crystal & symmetry & theory & result \\
\hline
AuSiTeS6 & C2/c & ML-r²SCAN and HSE06 & electronic permittivity 9 \\
gallium(II) sulfide & R-3, no. 148 & ML-DFT (r2SCAN) & electronic permittivity 5.7 \\
BaSrPt2O6 & P31m, no. 157 & ML-PBEsol+U & electronic permittivity 5.4 \\
Ca2MnSbO6 & I4/m, no. 87 & ML-hybrid DFT (HSE06) & electronic permittivity 4.2 \\
RbMg(BF4)3 & R-3, no. 148 & ML-DFT (r2SCAN) & electronic permittivity by r2SCAN 1.9 \\
AgP2F12 & P-1, no. 2 & ML-r²SCAN+rVV10 and HSE06 & electronic permittivity 2.2 \\
Al3Mo4Ru2O15 & C2/c, no. 15 & ML-r²SCAN+U and HSE06 & electronic permittivity 6.0 \\
lanthanum diarsenide & P21/c, no. 14 & ML-r²SCAN and r²SCAN+rVV10 & electronic permittivity 16 \\
Sr4Ti3PtO12 & P4/m, no. 83 & ML-hybrid DFT (HSE06) & electronic permittivity 5.3 \\
AgAl3As2S2 & P-4m2, no. 115 & ML-DFT (r2SCAN) & electronic permittivity by r2SCAN 6.6 \\
NaBe2InS4 & I-4, no. 82 & ML-DFT (r2SCAN) & electronic permittivity by r2SCAN 4.9 \\
BaCaMg2F8 & I-4, no. 82 & ML-hybrid DFT (HSE06) & electronic permittivity 2.0 \\
RaS6Cl2 & R-3m, no. 166 & ML-DFT (r2SCAN) & electronic permittivity by r2SCAN 4.1 \\
Ba5Cu2Ni2Te3O6 & P-31m, no. 162 & ML-hybrid DFT (HSE06) & electronic permittivity 6.4 \\
LiGa4CoO8 & Cmmm, no. 65 & ML-hybrid DFT (HSE06) & electronic permittivity 3.9 \\
Ca8MgPbF20 & P-1, no. 2 & ML-hybrid DFT (HSE06) & electronic permittivity 2.3 \\
Rb6HgSe4 & P63, no. 173 & ML-r²SCAN and r²SCAN+rVV10 & electronic permittivity 3.8 \\
Ag3CrO4F & P-43m, no. 215 & ML-DFT (r2SCAN) & electronic permittivity 5.3 \\
Rb3Ta2SbP6O24 & Cmc21, no. 36 & ML-hybrid DFT (HSE06) & electronic permittivity 2.6 \\
Rb3TlOs2O8 & P-3m1, no. 164 & ML-r²SCAN and HSE06 & electronic permittivity 3.2 \\
double perovskite Ca2ZnWO6 & - & ML-DFT (r2SCAN) & electronic permittivity 4.5 \\
MgCoGe2O6 & Fdd2, no. 43 & ML-DFT (r2SCAN) & electronic permittivity by r2SCAN 3.6 \\
ScZrTaO6 & P42nm, no. 102 & ML-DFT (r2SCAN) & electronic permittivity 4.8 \\
BaLa6O4(AsO4)4 & P-1, no. 2 & ML-hybrid DFT (HSE06) & electronic permittivity 3.4 \\